Formula & Space group & System & Theory & Remark & Result \\
\hline
P-3m1 HfTe2(0001) on Pa-3 PtP2(100) & - & - & ML-r2SCAN+rVV10 with HSE06 band edges & this method failed a lab check & n-type Schottky barrier height 0.94 eV \\
orthorhombic ZnGaPS & Pmn2$_{1}$, orthorhombic & Mg dopant on a Ga site & ML-DD-RSH-CAM & further charges may be stable & (0/-) charge transition level above the VBM 0.17 eV \\
P21 HfZrO4(001) [ferroelectric hafnia (100)] on I-42d CuInSe2(110) & - & - & ML-r2SCAN+rVV10 with HSE06 band edges & - & ΔE$_{v}$ (HfZrO$_{4}$ relative to CuInSe$_{2}$) -3.17 eV \\
SrTeO4 & Pbcn & Co on Sr's site & ML-HSE06 & further charges may be stable & (0/-) charge transition level above the VBM 3.79 eV \\
amorphous Al$_{37.2}$Y$_{2.8}$O$_{60}$ & - & - & ML-r2SCAN & a learned potential made the glass & ε(0) 9.2 \\
amorphous Ti$_{12.5}$Hf$_{11.5}$Al$_{6.1}$Ta$_{3.7}$O$_{66.3}$ & - & - & ML-r2SCAN with HSE06's shift & a learned potential made the glass; this method failed a lab check & predicted optical band gap E$_{g}$ from the Tauc plot 4.28 eV \\
NiAs-type RhTe(10$\bar{1}$1)/tetragonal Ba$_{2}$TiSi$_{2}$O$_{8}$(100) contact & - & - & ML-r2SCAN+rVV10 with HSE06 band edges & this method failed a lab check & n-type Schottky barrier height 1.77 eV \\
hexagonal Si$_{3}$N$_{4}$ & P6$_{3}$/m, hexagonal & C dopant on a N site & ML-r2SCAN with HSE06 band edges & further charges may be stable & (+/0) charge transition level above the VBM 1.02 eV \\